Learned estimates of DFT results for real and hypothetical materials:

BaRh2Si2 (I4/mmm), Si and Rh on each other's sites, charge: 0 by ML-r²SCAN => E_f (close antisite pair) 4.06 eV
tetragonal AgTi2AlSe4 (I-42m), Ag–Ti exchange defect, charge: 0 by ML-r²SCAN => E_f (close antisite pair) 1.07 eV
orthorhombic ZrAg16 (Cmcm), Zr–Ag exchange defect, charge: 0 by ML-r²SCAN => E_f (close antisite pair) 0.75 eV
YIrIn4 (Cmcm), In and Ir on each other's sites, charge: 0 by ML-r²SCAN => E_f (close antisite pair) 1.72 eV
tetragonal Ta3Nb7Al6RhAu2 (I4/mmm), Au–Rh exchange defect, charge: 0 by ML-r²SCAN => E_f (close antisite pair) -0.03 eV
monoclinic Zr2Mn3Si4 (P2_1/c), Mn–Zr exchange defect, charge: 0 by ML-r²SCAN => E_f (close antisite pair) 1.92 eV
orthorhombic Ca2ZnAs2 (Ibam), Ca–As exchange defect, charge: 0 by ML-r²SCAN => E_f (close antisite pair) 5.46 eV
skutterudite RhSb3, Sb–Rh exchange defect, charge: 0 by ML-r²SCAN => E_f (close antisite pair) 4.63 eV
orthorhombic PbB2O4 (Pbcn), Pb–B exchange defect, charge: 0 by ML-r²SCAN => E_f (close antisite pair) 3.32 eV
rhombohedral Nb6Fe7 (R-3m), Fe–Nb exchange defect, charge: 0 by ML-r²SCAN => E_f (close antisite pair) 0.40 eV
orthorhombic ScCr2S4 (Imma), Cr–Sc exchange defect, charge: 0 by ML-r²SCAN+rVV10 => E_f (close antisite pair) 0.19 eV
tetragonal ordered Ba0.5Sr0.5Na1.5Li1.5AlO4 (P4/mmm), Sr–Al exchange defect, charge: 0 by ML-r²SCAN => E_f (close antisite pair) 3.82 eV
NbYGe (Fddd), Y and Ge on each other's sites, charge: 0 by ML-r²SCAN => E_f (close antisite pair) 3.90 eV
monoclinic BiTi4S8 (C2/c), Bi–Ti exchange defect, charge: 0 by ML-r²SCAN => E_f (close antisite pair) 2.00 eV
YFe2B2N (I4/mmm), B and Fe on each other's sites, charge: 0 by ML-r²SCAN => E_f (close antisite pair) 3.06 eV
monoclinic Si3S4 (C2), Si–S exchange defect, charge: 0 by ML-r²SCAN+rVV10 => E_f (close antisite pair) 3.49 eV
monoclinic La2RuGe2 (C2/m), Ru–La exchange defect, charge: 0 by ML-r²SCAN => E_f (close antisite pair) 3.89 eV
tetragonal Fe3Ni12Pt (P4/mmm), Pt–Ni exchange defect, charge: 0 by ML-r²SCAN => E_f (close antisite pair) 0.01 eV
orthorhombic Tl2CrO4 (Pnma), Tl–Cr exchange defect, charge: 0 by ML-r²SCAN => E_f (close antisite pair) 3.45 eV
monoclinic Nb12MoO33 (C2), Mo–Nb exchange defect, charge: 0 by ML-r²SCAN => E_f (close antisite pair) 0.34 eV
NbGe2 (Pnma), Ge and Nb on each other's sites, charge: 0 by ML-r²SCAN => E_f (close antisite pair) 3.48 eV
trigonal BaZn2P2 (P-3m1), Ba–Zn exchange defect, charge: 0 by ML-r²SCAN+rVV10 => E_f (close antisite pair) 4.42 eV
orthorhombic Ir8Zn5B4 (Cmmm), Ir–Zn exchange defect, charge: 0 by ML-r²SCAN => E_f (close antisite pair) 1.69 eV
orthorhombic Sc2TiAl3 (Imma), Al–Sc exchange defect, charge: 0 by ML-r²SCAN => E_f (close antisite pair) 1.44 eV
SrNi4Zn8 (I4/mmm), Ni and Zn on each other's sites, charge: 0 by ML-r²SCAN => E_f (close antisite pair) 0.26 eV
orthorhombic Sc3TaN4 (Iba2), Ta–Sc exchange defect, charge: 0 by ML-r²SCAN => E_f (close antisite pair) -0.18 eV
tetragonal Cu2BeSiS4 (I-42m), Be–Cu exchange defect, charge: 0 by ML-r²SCAN => E_f (close antisite pair) 0.13 eV
tetragonal LaRuRhP2 (I-4m2), La–Rh exchange defect, charge: 0 by ML-r²SCAN => E_f (close antisite pair) 5.42 eV
Sn3(PO4)P (P3), P and Sn on each other's sites, charge: 0 by ML-r²SCAN => E_f (close antisite pair) 2.10 eV
orthorhombic ordered GaAs0.75P0.25 (Pmm2), As–Ga exchange defect, charge: 0 by ML-r²SCAN+rVV10 => E_f (close antisite pair) 2.75 eV
triclinic Li2In2CuGeS5 (P-1), Li–Cu exchange defect, charge: 0 by ML-r²SCAN => E_f (close antisite pair) -0.05 eV
tetragonal Y2CuO4 (I4/mmm), Cu–Y exchange defect, charge: 0 by ML-r²SCAN => E_f (close antisite pair) 2.29 eV